Surrogate-model predictions

ML-HSE06 predicts that a Ni atom at an interstitial site beside an As vacancy in zinc-blende BAs has a binding energy of the complex formed via v_As(0) + Ni_i(0) → v_As–Ni_i(0) of 1.51 eV.

estimated r2SCAN predicts that P migration by the interstitial mechanism in SiC (F-43m) (3C, charge +1) has a rate-limiting migration barrier of 1.94 eV.

estimated HSE06 predicts that N on the O sublattice paired with Sn occupying one Ga site at nearest-neighbour distance in β-Ga2O3 (C2/m) (remark: shallow levels aren't counted) has a transition level above valence band (+5/+2) of 0.55 eV.

estimated HSE06 gives the In-on-Ga substitution with the Cl_i defect as its nearest neighbour in wurtzite GaN (remark: shallow levels aren't counted) a E(0/-1) − E_VBM of 2.47 eV.

ML-estimated HSE06 predicts that the N_i-Na_i complex in C (Fd-3m) (remark: shallow levels aren't counted) has a +1/0 charge-state transition energy above the VBM of 1.75 eV.

estimated HSE06 predicts that a Sc_Ti substitution beside Lu in place of one Ti atom in tetragonal SrTiO3 has a binding energy of the pair in charge state -2 of -0.25 eV.

surrogate HSE06 gives the W_In-Be_i complex in InGaZnO4 (P2/m) (an ordered alloy) a charge-conserving binding energy for W_In(+1) + Be_i(+2) + 2 e⁻ → W_In–Be_i(+1) of -0.25 eV.

ML-predicted HSE06 predicts that S_int [-2] in LiTaO3 (R3c) (rhombohedral) has a migration barrier of 1.19 eV.

surrogate HSE06 gives an interstitial vanadium atom complexed with a Na dopant on an Y site in cubic Y₂O₃ a binding energy (positive if they attract) (Na_Y(-2) + vanadium_i(+3) → Na_Y–vanadium_i(+1)) of 2.58 eV.

surrogate HSE06 predicts that the +3 state of interstitially diffusing N in ZnO (P63mc) (wurtzite) has a hopping barrier for long-range diffusion of 1.5 eV.

estimated HSE06 gives an empty O lattice site directly beside substitutional Mn on the Al site in rhombohedral LaAlO3 (remark: shallow levels aren't counted) a transition level below conduction band (0/-1) of 1.19 eV.

ML-estimated r2SCAN gives interstitial Se atoms carrying total charge +2 in β-Si3N4 a migration barrier of 0.27 eV.

ML-HSE06 gives the Be interstitial immediately neighbouring a single C atom replacing Al in α-Al2O3 an energy released by the reaction C_Al(-3) + Be_i(0) → C_Al–Be_i(-3) of 4.11 eV.

surrogate r2SCAN gives Ge interstitial in the +4 charge state in Cu2O (cuprite) a migration barrier of 1.02 eV.

estimated HSE06 predicts that one Ba atom in place of a host Hf atom in the first coordination shell of Cd on the Hf sublattice in monoclinic HfO2 (P21/c) has a binding energy associated with Ba_Hf(0) + Cd_Hf(0) → Ba_Hf–Cd_Hf(0) of 1.32 eV.

ML-predicted HSE06 gives a single Re atom replacing Mo next to a single K atom replacing Mo in bulk 2H-MoS2 a binding energy of the pair in charge state -1 of 1.16 eV.

estimated HSE06 gives a nearest-neighbor pair of Zn on the Si site and C at an O site in alpha-quartz SiO2 (P3221) (remark: shallow levels aren't counted) a +1/0 charge-state transition energy above the VBM of 3.46 eV.

estimated HSE06 gives Bi on Ge's site next to interstitial Li in germanium a defect-pair binding energy for Bi_Ge(+1) + Li_i(+1) + 2 e⁻ → Bi_Ge–Li_i(0) of 0.06 eV.

ML-HSE06 predicts that Mo replacing an In atom next to a Cu atom at an interstitial site in cubic In2O3 (remark: shallow levels aren't counted) has a +3/+2 thermodynamic level (from VBM) of 1.85 eV.

ML-HSE06 gives the nearest-neighbour configuration of In on the Si sublattice and interstitial Mn in c-Si a binding energy (positive if they attract) (In_Si(-1) + Mn_i(+2) → In_Si–Mn_i(+1)) of 1.15 eV.

ML-predicted r2SCAN gives the F_Au–V_Au complex in fcc Au a long-range migration barrier of 0.42 eV.

estimated HSE06 gives N substituting for B next to Zr occupying one B site in h-BN (P63/mmc) (remark: shallow levels aren't counted) a transition level above valence band (+1/0) of 3.2 eV.

ML-predicted HSE06 predicts that Y occupying one Ca site paired with I on the F sublattice at nearest-neighbour distance in α-CaF2 has a E_B (neutral) of 0.93 eV.

estimated HSE06 predicts that a complex of As replacing a Zr atom and Li replacing a Zr atom in baddeleyite (ZrO2) (remark: shallow levels aren't counted) has a -2/-4 transition level relative to the CBM (downward) of 1.5 eV.

ML-r2SCAN predicts that Cr on interstitial sites with charge +3 in InGaAs2 (ordered zinc-blende) has an activation energy for migration of 0.99 eV.

surrogate HSE06 gives a complex of an interstitial Cr atom and the H interstitial at nearest-neighbour separation in MgO (Fm-3m) a binding energy (positive if they attract) (Cr_i(+3) + H_i(+1) → Cr_i–H_i(+4)) of -1.11 eV.

ML-estimated HSE06 gives the P_In substitutional defect immediately neighbouring interstitial Co in cubic InP (F-43m) a binding energy in the neutral charge state of 0.8 eV.

ML-predicted HSE06 predicts that one W atom in place of a host Hf atom immediately neighbouring substitutional C on the Hf site in Hf0.5Zr0.5O2 in hafnia's polar orthorhombic form, with Hf and Zr in alternate (001) planes (remark: shallow levels aren't counted) has a position of the -3/-4 level above the VBM of 4.89 eV.

ML-estimated HSE06 predicts that a nearest-neighbor pair of interstitial H and substitutional Fe on the Al sublattice in wurtzite AlN has a pair binding energy at total charge +1 of 0.27 eV.

ML-HSE06 predicts that substitutional Nb on the Si site immediately neighbouring C on the O sublattice in sinoite (Si2N2O) has a binding energy (positive if they attract) (C_O(-2) + Nb_Si(-1) → C_O–Nb_Si(-3)) of -0.91 eV.

ML-predicted HSE06 gives the Al_W-Ta_W complex in 2H-WSe2 (P63/mmc) a fixed-charge binding energy (q = 0) of 0.3 eV.

surrogate HSE06 predicts that an extra, interstitial chromium atom beside an aluminum atom occupying a lanthanum site in hexagonal La2O3 (P-3m1) (remark: shallow levels aren't counted) has a -1/-2 charge-state transition energy above the VBM of 4.91 eV.